crystal & theory & grain boundary segregation free energy [eV] \\
\hline
Li in Rh at 700 K & ML-r²SCAN & -0.27 \\
cobalt containing dissolved beryllium at 650 kelvin & ML-r²SCAN & -0.32 \\
nickel containing dissolved iridium at 550 kelvin & ML-r²SCAN & -0.21 \\
iridium containing dissolved carbon at 550 kelvin & ML-r²SCAN & -1.22 \\
Mn in Cu at 700 K & ML-r²SCAN & -0.23 \\
ruthenium containing dissolved indium at 800 kelvin & ML-r²SCAN & -0.73 \\
copper containing dissolved arsenic at 800 kelvin & ML-r²SCAN & -0.58 \\
aluminum containing dissolved tungsten at 900 kelvin & ML-r²SCAN & -0.34 \\
Bi in hcp Co at 500 K & ML-r²SCAN & -0.96 \\
platinum containing dissolved manganese at 450 kelvin & ML-r²SCAN & 0.08 \\
aluminum containing dissolved ruthenium at 550 kelvin & ML-r²SCAN & -0.48 \\
aluminum containing dissolved rhenium at 800 kelvin & ML-r²SCAN & -0.29 \\
molybdenum containing dissolved thallium at 600 kelvin & ML-r²SCAN & -1.36 \\
aluminum containing dissolved hydrogen at 650 kelvin & ML-r²SCAN & -0.19 \\
Nb in Ru at 500 K & ML-r²SCAN & -0.33 \\
aluminum containing dissolved zinc at 450 kelvin & ML-r²SCAN & -0.16 \\
nickel containing dissolved manganese at 550 kelvin & ML-r²SCAN & -0.21 \\
gold containing dissolved zinc at 650 kelvin & ML-r²SCAN & -0.19 \\
Mn in Cu at 800 K & ML-r²SCAN & -0.23 \\
silver containing dissolved hydrogen at 550 kelvin & ML-r²SCAN & 0.00 \\
platinum containing dissolved gold at 800 kelvin & ML-r²SCAN & -0.15 \\
Ti-doped hcp-Co at 800 K & ML-r²SCAN & -0.31 \\
copper containing dissolved titanium at 750 kelvin & ML-r²SCAN & -0.43 \\
Au in Ru at 850 K & ML-r²SCAN & -0.68 \\
aluminum containing dissolved iridium at 650 kelvin & ML-r²SCAN & -0.63 \\
ruthenium containing dissolved yttrium at 900 kelvin & ML-r²SCAN & -1.08 \\
Cd-doped hcp-Co at 900 K & ML-r²SCAN & -0.58 \\
S in Al at 750 K & ML-r²SCAN & -1.03 \\
tungsten containing dissolved aluminum at 850 kelvin & ML-r²SCAN & -0.54 \\
palladium containing dissolved zinc at 700 kelvin & ML-r²SCAN & -0.11 \\
Ti in Co at 500 K & ML-r²SCAN & -0.37 \\
titanium containing dissolved tin at 650 kelvin & ML-r²SCAN & -0.23 \\